Surrogate-model predictions

1. Pmmn Ag3Sn(001) on Ibam SiSe2(100): ML-estimated r2SCAN+rVV10 (remark: this method failed a lab check: work of separation) work of interfacial separation 0.3 J m⁻²
2. AlInP2(112) [zincblende (110)]/barium hydride (100): ML-estimated r2SCAN+rVV10 work of interfacial separation 1.2 J m⁻²
3. YMg(110)/potassium fluoride (100): ML-estimated r2SCAN+rVV10 (remark: this method failed a lab check: work of separation) work of interfacial separation 0.5 J m⁻²
4. HoRh(111)/lithium(100): ML-estimated r2SCAN+rVV10 work of interfacial separation 2.1 J m⁻²
5. CoSn(20-21)/titanium aluminum carbide 312 (0001): ML-estimated r2SCAN+rVV10 work of interfacial separation 3.9 J m⁻²
6. scandium tantalate (010)/beryllium selenide (110): ML-estimated r2SCAN+rVV10 work of interfacial separation 0.9 J m⁻²
7. R-3m Ti8C5(01-12) on Fd-3m Fe3O4(100): ML-estimated r2SCAN+rVV10 work of interfacial separation 4.7 J m⁻²
8. NbRu(101)/niobium arsenide (101): ML-estimated r2SCAN+rVV10 work of interfacial separation 3.8 J m⁻²
9. Nb2Se3(10-1)/aluminum fluoride (11-20): ML-estimated r2SCAN+rVV10 (remark: this method failed a lab check: work of separation) work of interfacial separation 0.4 J m⁻²
10. scandium monoselenide (100)/Zr2Ni(110): ML-estimated r2SCAN+rVV10 work of interfacial separation 1.9 J m⁻²
11. C2/m TaAs2(20-1) on P4/mmm PdHg(110): ML-estimated r2SCAN+rVV10 work of interfacial separation 1.8 J m⁻²
12. Pm-3m YZn(111) on R-3c GaF3(0001): ML-estimated r2SCAN+rVV10 (remark: this method failed a lab check: work of separation) work of interfacial separation 3.8 J m⁻²
13. P-1 Nb2Se9(001) on P4/nmm BiOF(001): ML-estimated r2SCAN+rVV10 work of interfacial separation 0.2 J m⁻²
14. Cmcm V2B3(010) on P63/mmc Ho(10-10): ML-estimated r2SCAN+rVV10 work of interfacial separation 3.7 J m⁻²
15. body-centered cubic tungsten(110)/copper germanium telluride (010): ML-estimated r2SCAN+rVV10 work of interfacial separation 2.3 J m⁻²
16. SmRh(111)/HoRh(100): ML-estimated r2SCAN+rVV10 work of interfacial separation 3.8 J m⁻²
17. Zr2Se(010)/TmNiSb(110): ML-estimated r2SCAN+rVV10 (remark: this method failed a lab check: work of separation) work of interfacial separation 2.3 J m⁻²
18. tantalum nitride (11-20) [P-62m]/CaGa4O7(100): ML-estimated r2SCAN+rVV10 (remark: this method failed a lab check: work of separation) work of interfacial separation 1.7 J m⁻²
19. Hf5Si3(0001)/SrMg2Sb2(0001): ML-estimated r2SCAN+rVV10 (remark: this method failed a lab check: work of separation) work of interfacial separation 2.5 J m⁻²
20. tantalum(V) nitride (110)/potassium sulfate (100): ML-estimated r2SCAN+rVV10 work of interfacial separation 0.7 J m⁻²
21. scandium trialuminide (100)/gallium(111): ML-estimated r2SCAN+rVV10 work of interfacial separation 2 J m⁻²
22. dimolybdenum nitride (001)/lutetium(0001): ML-estimated r2SCAN+rVV10 work of interfacial separation 3.6 J m⁻²
23. β-Co(111)/tantalum disilicide (0001): ML-estimated r2SCAN+rVV10 work of interfacial separation 4.5 J m⁻²
24. P63/mmc NiSb(10-10) on Fm-3m Ca(100): ML-estimated r2SCAN+rVV10 work of interfacial separation 2.1 J m⁻²